formula & method & remark & valence band step from ZnTe to Hg$_{0.6875}$Mg$_{0.3125}$Se [eV] \\
\hline
Hg$_{x}$Mg$_{1-x}$Se (x = 0.6875)–ZnTe heterointerface, strained to CdS$_{0.125}$Se$_{0.875}$ (110) & ML-HSE06 + SOC & this method failed a lab check & -0.53 \\